formula & space group & theory & effective mass of electrons [m0] \\
\hline
HfSn7O8(SO4)8 & P1 & ML-r2SCAN & 0.8 \\
Ti(AsO4)F & P-1 & ML-r2SCAN & 4 \\
Li2TiRhO6 & R3 & ML-r2SCAN & 1.7 \\
K3Rb5AgF11 & P1 & ML-r2SCAN & 15 \\
Sr2CdMoO6 & C2/m & ML-r2SCAN & 1.9 \\
Cu2Ta4O11 & C2/c & ML-r2SCAN & 1.3 \\
Cs2Te2O5 & Cm & ML-r2SCAN+rVV10 & 1.3 \\
Tl2CaMnBr6 & Fm-3m & ML-r2SCAN+rVV10 & 0.6 \\